Surrogate-model predictions

diamond cubic Si, interstitial Cu atom adjacent to Sb on a lattice site by surrogate HSE06 hybrid DFT → binding energy (positive if they attract) (Sb_Si(+1) + Cu_i(0) + e⁻ → Sb_Si–Cu_i(0)) 0.25 eV
β-Ga2O3, Ga-site Na adjacent to O-site As by surrogate HSE06 hybrid DFT → binding energy (positive if they attract) (between neutral defects) 3.72 eV
zinc-blende AlAs [F-43m, no. 216], interstitial Co atom adjacent to Al-site Ga by ML-HSE06 hybrid DFT → binding energy (positive if they attract) (Fermi level at the valence band's top) 0.03 eV
2H-MoS2 [P63/mmc], Al on Mo's site next to interstitial K by ML-estimated HSE06 hybrid DFT → binding energy (positive if they attract) (Al_Mo(-3) + K_i(+1) → Al_Mo–K_i(-2)) 1.36 eV
baddeleyite (ZrO2), O-on-Zr antisite adjacent to Zr-site Be by surrogate HSE06 hybrid DFT → binding energy (positive if they attract) (between neutral defects) 1.51 eV
rutile SnO2 [P42/mnm, no. 136], Sn-site Mg adjacent to Sn-site Ba by estimated HSE06 hybrid DFT → binding energy (positive if they attract) (Ba_Sn(-1) + Mg_Sn(-1) → Ba_Sn–Mg_Sn(-2)) 1.22 eV
wurtzite AlN [P63mc], Fe on Al's site next to O on N's site by ML-estimated HSE06 hybrid DFT → binding energy (positive if they attract) (Fe_Al(0) + O_N(+1) → Fe_Al–O_N(+1)) 0.14 eV
zinc-blende InP, interstitial Ni atom adjacent to P-site N by ML-predicted HSE06 hybrid DFT → binding energy (positive if they attract) (N_P(0) + Ni_i(0) → N_P–Ni_i(0)) 0.3 eV
CuAu-type InGaAs2, Ga-site Si adjacent to In-site Fe, an ordered alloy by estimated HSE06 hybrid DFT → binding energy (positive if they attract) (Fe_In(-1) + Si_Ga(+1) → Fe_In–Si_Ga(0)) 0.27 eV
InGaZnO4 [P2/m], Ti on In's site next to interstitial Mn, an ordered alloy by ML-HSE06 hybrid DFT → binding energy (positive if they attract) (Fermi level at mid-gap) -0.6 eV
wurtzite BeO, O-site Te adjacent to Be-site Ge by ML-estimated HSE06 hybrid DFT → binding energy (positive if they attract) (between neutral defects) 1.37 eV
tetragonal SnO, Sn-site Y adjacent to Sn-site Al by surrogate HSE06 hybrid DFT → binding energy (positive if they attract) (between neutral defects) 0.64 eV
bixbyite In2O3 [Ia-3, no. 206], In-site Ge adjacent to In-site Ca by ML-HSE06 hybrid DFT → binding energy (positive if they attract) (between neutral defects) 2.54 eV
anatase TiO2 [I41/amd, no. 141], interstitial Cr atom adjacent to Ti-site Mn by ML-HSE06 hybrid DFT → binding energy (positive if they attract) (Mn_Ti(0) + Cr_i(+2) → Mn_Ti–Cr_i(+2)) 0.55 eV
HfZrO4 [Pc], C on Hf's site next to Ta on Hf's site, an ordered alloy by ML-predicted HSE06 hybrid DFT → binding energy (positive if they attract) (C_Hf(-2) + Ta_Hf(+1) → C_Hf–Ta_Hf(-1)) 0.77 eV
zinc-blende SiGe, interstitial Cu atom adjacent to a Ge vacancy defect, an ordered alloy by ML-HSE06 hybrid DFT → binding energy (positive if they attract) (v_Ge(-3) + Cu_i(+1) → v_Ge–Cu_i(-2)) 2.32 eV
wurtzite GaN [P63mc], F on N's site next to Ti on Ga's site by ML-HSE06 hybrid DFT → binding energy (positive if they attract) (F_N(0) + Ti_Ga(+1) → F_N–Ti_Ga(+1)) 0.53 eV
wurtzite ZnO [P63mc], In on Zn's site next to interstitial Mn by ML-HSE06 hybrid DFT → binding energy (positive if they attract) (In_Zn(+1) + Mn_i(0) + e⁻ → In_Zn–Mn_i(0)) 0.12 eV
C [Fd-3m], Al on C's site next to Re on C's site by estimated HSE06 hybrid DFT → binding energy (positive if they attract) (Al_C(-1) + Re_C(+1) → Al_C–Re_C(0)) 1.21 eV
zinc-blende GaP [F-43m, no. 216], P-site N adjacent to P-site Cl by ML-estimated HSE06 hybrid DFT → binding energy (positive if they attract) (Fermi level at mid-gap) 0.14 eV
beta-Si3N4, Si-site Ta adjacent to Si-site Mn by estimated HSE06 hybrid DFT → binding energy (positive if they attract) (Mn_Si(0) + Ta_Si(+1) → Mn_Si–Ta_Si(+1)) 0.36 eV
cubic BAs [F-43m, no. 216], B-site W adjacent to B-site Be by ML-predicted HSE06 hybrid DFT → binding energy (positive if they attract) (Be_B(-1) + W_B(+3) → Be_B–W_B(+2)) 1.23 eV
cubic Sc2O3, interstitial Be atom adjacent to O-site I by surrogate HSE06 hybrid DFT → binding energy (positive if they attract) (I_O(+1) + Be_i(+2) → I_O–Be_i(+3)) -0.25 eV
theta-Al2O3, interstitial Cl atom adjacent to Al-site Na by estimated HSE06 hybrid DFT → binding energy (positive if they attract) (Fermi level at the valence band's top) 0.96 eV